crystal; method; remark; Young's modulus [GPa]
Mo0.64Ti0.19Si0.17 glass; ML-r2SCAN meta-GGA; "a learned potential made the glass; the modulus is about 15% above a fully relaxed glass's"; 172
amorphous Hf77B17Ge6 oxide; ML-r2SCAN+rVV10; a learned potential made the glass; 132